Estimates, from a fitted model

ML-estimated C11 [GPa]:
Ca₀.₈Ba₀.₂MgC₂O₆ (space group R3̄, #148) | 200
Mg0.75Cd0.25O | 280
EuInAg₂ | 76
GeMg₃ | 100
Rb2Ta4O11 | 250
CaN (space group Fm-3m) | 120
ZrCd₂ | 150
HfMgCl₆ | 40